Estimated by a model fitted to DFT

Crystal  Functional  Remark  Result
orthorhombic CaCl$_2$(010) covered by orthorhombic LaInO$_3$(001)  estimated r²SCAN+rVV10  -  work of separation (WoS) 1.18 J m-2
cubic Mo(110) covered by orthorhombic CaTi$_2$O$_4$(001)  estimated r²SCAN+rVV10  -  work of separation (WoS) 2.38 J m-2
P21/c Ca3WO6(010) on Fd-3m MgAl2O4(110)  estimated r²SCAN+rVV10  -  work of separation (WoS) 2.64 J m-2
tetragonal Sn(100) covered by rhombohedral PdCoO$_2$(01-12)  estimated r²SCAN+rVV10  -  work of separation (WoS) 1.55 J m-2
AgMg(110) on top of IrO$_2$(110) (rutile structure)  estimated r²SCAN+rVV10  this method has passed no lab check, and failed one on pairs that react  interfacial cleavage energy 3.11 J m-2
C2/m Pt3Si(10-1) on Pm-3m TlCl(100)  estimated r²SCAN+rVV10  this method failed a lab check: work of separation  work of separation (WoS) 0.59 J m-2
tetragonal YSi$_2$(001) covered by rhombohedral Ni$_3$S$_2$(10-11)  estimated r²SCAN+rVV10  -  work of separation (WoS) 2.23 J m-2
tetragonal CdSnAs$_2$(100) covered by cubic SrTl(100)  estimated r²SCAN+rVV10  this method failed a lab check: work of separation  work of separation (WoS) 1.39 J m-2
cubic SrMg(111) covered by orthorhombic PtGe(011)  estimated r²SCAN+rVV10  -  work of separation (WoS) 2.5 J m-2
cubic NaCl(110) covered by rhombohedral LaCuO$_3$(01-12)  estimated r²SCAN+rVV10  this method failed a lab check: work of separation  work of separation (WoS) 0.65 J m-2
cubic BaF$_2$(110) covered by orthorhombic NaMgF$_3$(001)  estimated r²SCAN+rVV10  -  work of separation (WoS) 0.52 J m-2
F-43m AlP(110) on I-42d ZnGeAs2(110)  estimated r²SCAN+rVV10  -  work of separation (WoS) 1.93 J m-2
cubic ZnGa$_2$O$_4$(110) covered by cubic YPt$_3$(100)  estimated r²SCAN+rVV10  this method failed a lab check: work of separation  work of separation (WoS) 1.85 J m-2
cubic NaF(100) covered by trigonal SrMg$_2$As$_2$(0001)  estimated r²SCAN+rVV10  -  work of separation (WoS) 0.53 J m-2
tetragonal Gd$_2$BiO$_2$(001) covered by hexagonal Ti(0001)  estimated r²SCAN+rVV10  -  work of separation (WoS) 3.15 J m-2
trigonal BaMg$_2$P$_2$(0001) covered by rhombohedral As(0001)  estimated r²SCAN+rVV10  this method failed a lab check: work of separation  work of separation (WoS) 0.52 J m-2
cubic LuNiSb(110) covered by cubic ScAuSn(100)  estimated r²SCAN+rVV10  -  work of separation (WoS) 1.87 J m-2
rhombohedral Ge$_4$As$_2$Te$_7$(0001) covered by cubic Cu(110)  estimated r²SCAN+rVV10  this method failed a lab check: work of separation  work of separation (WoS) 1.44 J m-2
cubic Ni(100) covered by hexagonal CoSn(20-21)  estimated r²SCAN+rVV10  -  work of separation (WoS) 3.53 J m-2
Hf(0001) on top of OsB$_2$(110) (ruthenium diboride structure)  estimated r²SCAN+rVV10  this method has passed no lab check, and failed one on pairs that react  interfacial cleavage energy 5.28 J m-2
Cu(001) on ZrO2(111) (baddeleyite structure)  estimated r²SCAN+rVV10  this method failed a lab check: a work of adhesion's change between two substrates  interfacial cleavage energy 1.04 J m-2
tetragonal Th$_2$N$_2$Te(101) covered by InSe(0001) (P-6m2)  estimated r²SCAN+rVV10  -  work of separation (WoS) 0.49 J m-2
orthorhombic Pb$_3$O$_4$(110) covered by cubic Ti$_2$C(111)  estimated r²SCAN+rVV10  this method failed a lab check: work of separation  work of separation (WoS) 5.38 J m-2
Pm-3m YbPd(110) on R-3m PtCoO2(0001)  estimated r²SCAN+rVV10  -  work of separation (WoS) 4.24 J m-2